formula	method	areal energy density of the interface [J/m^2]
NbRh3 on InAlAs2(001)	ML-DFT (r2SCAN)	0.6
W/CdZnTe2(110) contact	ML-DFT (r2SCAN)	2.1
V2C on BP(001)	ML-DFT (r2SCAN)	1.8
YIr2 on GaN(10-10)	ML-DFT (r2SCAN)	1.2
Sr5Ge3 on ZnO(0001)	ML-DFT (r2SCAN)	-1.3
ScRh3/Ge(110) contact	ML-DFT (r2SCAN)	-0.5
TaPd3 on BAs(001)	ML-DFT (r2SCAN)	0.9
Cr3Ge on InGaP2(001)	ML-DFT (r2SCAN)	1.3
WRh3 on Ge(110)	ML-DFT (r2SCAN)	0.3
Ni2Si/AlGaN2(000-1) contact	ML-DFT (r2SCAN)	2.2
YAs/ZnS(110) contact	ML-DFT (r2SCAN)	-0.4
ErPt2 on Ge(110)	ML-DFT (r2SCAN)	0.4
Hf3Si2 on 4H-SiC(0001)	ML-DFT (r2SCAN)	1.8
NiSb/BP(001) contact	ML-DFT (r2SCAN)	1.1
Ta2Se/Ge(110) contact	ML-DFT (r2SCAN)	0.4
PtGe/O-terminated diamond(100) contact	ML-DFT (r2SCAN)	-0.9
Ni2P/InAlP2(110) contact	ML-DFT (r2SCAN)	0.9
Hf4CuSi4 on BeTe(001)	ML-DFT (r2SCAN)	0.9
ZrNi3/Si(111) contact, with P segregated at the interface	ML-DFT (r2SCAN)	0.0
NbB2 on SiGe(001)	ML-DFT (r2SCAN)	1.5
Zr5Si3/GaSb(110) contact	ML-DFT (r2SCAN)	0.6
NbC/InP(110) contact	ML-DFT (r2SCAN)	0.7
FeGe/c-BN(001) contact	ML-DFT (r2SCAN)	4.4
TiRe/AlN(0001) contact	ML-DFT (r2SCAN)	2.5
ErPt2/CdSe(10-10) contact	ML-DFT (r2SCAN)	0.1
Sc5Si3 on 6H-SiC(000-1)	ML-DFT (r2SCAN)	1.6
Hf4CuSi4/InP(110) contact	ML-DFT (r2SCAN)	0.6
RuO2/AlGaSb2(110) contact	ML-DFT (r2SCAN)	-4.2
ZrAs/Ge(100) contact	ML-DFT (r2SCAN)	0.9
Pd2Ga/AlN(0001) contact	ML-DFT (r2SCAN)	2.2
Mg2Y/SiGe(110) contact	ML-DFT (r2SCAN)	-0.6
NbRh3/O-terminated diamond(111) contact	ML-DFT (r2SCAN)	-2.6